Estimated by a model fitted to DFT

{"compound": "beta-Ga2O3", "system": "Mo substituting for Ga and one Ga atom in an interstitial position on neighbouring sites", "method": "surrogate HSE06", "remark": "shallow levels aren't counted", "distance of the +2/+1 level below the conduction band [eV]": 0.54}
{"compound": "ZnSe", "space_group": "F-43m", "system": "P_Se with a neighbouring V_Se carrying total charge 0, zinc-blende", "method": "surrogate r2SCAN", "migration enthalpy [eV]": 1.98}
{"compound": "monoclinic HfO2", "system": "extra O atom between lattice sites as a nearest neighbour of Ba occupying one Hf site", "method": "ML-HSE06", "remark": "shallow levels aren't counted", "transition level below conduction band (+1/0) [eV]": 4.85}
{"compound": "InP", "space_group": "F-43m", "system": "aluminum migration by the interstitial mechanism, zinc-blende, charge +3", "method": "estimated r2SCAN", "kinetic barrier to long-range diffusion [eV]": 1.47}